orthorhombic ScAlSiO5 [Pna21], (110) surface plane
functional: ML-r²SCAN
surface energy: 1.2 J/m2